Estimates for ideal, clean interfaces

Formula	Method	Remark	Work of separation [J/m²]
tetragonal Nb₄O₅(101) on a tetragonal K₂PtCl₄(100) substrate	ML-estimated r2SCAN+rVV10	this method failed a lab check: work of separation	1
Fm-3m YB12(110) on Fd-3m LaPt2(110)	ML-estimated r2SCAN+rVV10	-	3.4